Estimated by a model fitted to DFT

ML-predicted r2SCAN+rVV10 predicts that P63/mmc Ti3AlC2(0001) on I4/mcm Fe2B(101) has an interfacial work of separation of 4.9 J/m2. ML-predicted r2SCAN+rVV10 predicts that KErS2(10-14) [R-3m] covered by Th(100) [Fm-3m] (remark: this method failed a lab check: work of separation) has an interfacial work of separation of 1.2 J/m2. ML-predicted r2SCAN+rVV10 gives Ti3AlC(110) [Pm-3m] covered by CoGe2(110) [Cmce] an interfacial work of separation of 4.7 J/m2. ML-predicted r2SCAN+rVV10 predicts that TiCoSb(110) [F-43m] covered by NaErS2(10-14) [R-3m] has an interfacial work of separation of 1 J/m2. ML-predicted r2SCAN+rVV10 gives SrMg(110) [Pm-3m] covered by CoSi2(110) [Fm-3m] an interfacial work of separation of 2.5 J/m2. ML-predicted r2SCAN+rVV10 gives ZrB2(10-11) [P6/mmm] covered by HfH2(101) [I4/mmm] an interfacial work of separation of 3 J/m2. ML-predicted r2SCAN+rVV10 predicts that a Ca(111)/ThO2(110) stack (remark: this method failed a lab check: a work of adhesion's change between two substrates) has an interfacial work of separation of 1 J/m2. ML-predicted r2SCAN+rVV10 predicts that Mg2SiO4(100) [Pnma] covered by MoB(001) [I41/amd] (remark: this method failed a lab check: work of separation) has an interfacial work of separation of 1 J/m2. ML-predicted r2SCAN+rVV10 gives NbIr(110) [P4/mmm] covered by ZrRu(111) [Pm-3m] an interfacial work of separation of 5 J/m2. ML-predicted r2SCAN+rVV10 gives P213 CoSi(110) on Cmcm CrB(010) an interfacial work of separation of 4 J/m2. ML-predicted r2SCAN+rVV10 predicts that a Ce(111)/B-terminated MgB2(0001) stack (remark: this method has passed no lab check, and failed one on pairs that react) has an interfacial work of separation of 5.4 J/m2. ML-predicted r2SCAN+rVV10 gives CaSnO3(001) [Pnma] covered by RuO2(100) [P42/mnm] (remark: this method failed a lab check: work of separation) an interfacial work of separation of 2.4 J/m2. ML-predicted r2SCAN+rVV10 predicts that LaAlO3(01-12) [R-3c] covered by B6O(01-12) [R-3m] has an interfacial work of separation of 2.4 J/m2. ML-predicted r2SCAN+rVV10 gives Ca3Ti2O7(110) [Cmc21] covered by MgPdF6(01-12) [R-3] an interfacial work of separation of 1.2 J/m2. ML-predicted r2SCAN+rVV10 predicts that IrGe4(10-11) [P3121] covered by AuZn(100) [Pm-3m] has an interfacial work of separation of 2.1 J/m2. ML-predicted r2SCAN+rVV10 gives a Zn(0001)/TaC(110) stack (remark: this method has passed no lab check, and failed one on pairs that react) an interfacial work of separation of 2.8 J/m2. ML-predicted r2SCAN+rVV10 predicts that NbGa3(101) [I4/mmm] covered by Ti5Se4(100) [I4/m] has an interfacial work of separation of 1.4 J/m2. ML-predicted r2SCAN+rVV10 predicts that Pm-3m ScPt3(111) on I4/mmm VNi3(112) has an interfacial work of separation of 4.4 J/m2. ML-predicted r2SCAN+rVV10 gives I-42d CuGaS2(110) on R-3m RbHoO2(10-14) an interfacial work of separation of 0.6 J/m2. ML-predicted r2SCAN+rVV10 predicts that Im-3m Nb(110) on Pmn21 Cu3AsS4(110) (remark: this method failed a lab check: work of separation) has an interfacial work of separation of 3.3 J/m2. ML-predicted r2SCAN+rVV10 gives ZrCl2(0001) [R3m] covered by BaPbO3(110) [Imma] an interfacial work of separation of 0.3 J/m2. ML-predicted r2SCAN+rVV10 gives Fd-3m YNi2(100) on Pm-3m AuZn(110) an interfacial work of separation of 2.9 J/m2. ML-predicted r2SCAN+rVV10 gives PtO2(010) [Pnnm] covered by ZnS(110) [F-43m] an interfacial work of separation of 1 J/m2. ML-predicted r2SCAN+rVV10 predicts that CdSe(11-20) [P63mc] covered by RbErO2(10-14) [R-3m] has an interfacial work of separation of 0.6 J/m2.